Estimated by a model fitted to DFT

ML-estimated HSE06 gives the Ga_Si substitutional defect next to Au at a site normally held by Si in 4H-SiC an energy lowering upon pairing, Au_Si(0) + Ga_Si(0) → Au_Si–Ga_Si(0) of 0.44 eV.

estimated r2SCAN gives Mn_Al + V_Al complex in charge state +1 in Al2O3 in R-3c (corundum) a migration barrier of 2.82 eV.

ML-r2SCAN gives oxygen migration by the vacancy mechanism in NiSi in Pnma (orthorhombic, on Ni's site, paired with a vacancy of Ni) a migration energy of 2.12 eV.

estimated HSE06 predicts that the first-neighbour pair formed by the Sn_Si substitutional defect and the V_N defect in beta-Si3N4 (remark: shallow levels aren't counted) has a position of the +3/+1 level above the VBM of 0.14 eV.